Surrogate-model predictions for real and hypothetical materials

With ML-DFT-r2SCAN, we obtain for orthorhombic La3ZnCrNi7 [Pmma] a shear elastic modulus of 36.9 GPa. With ML-r2SCAN+U, we obtain for monoclinic Ca6Gd2TmFeO12 [P2_1] a shear elastic modulus of 66 GPa. Calculations on Bi3PSe3 [P21/m] with ML-r2SCAN+rVV10 yield a shear elastic modulus of 17.1 GPa. Calculations on monoclinic C12H6MnN2O4 [C2/c] with ML-r2SCAN+rVV10 yield a shear elastic modulus of 10.2 GPa.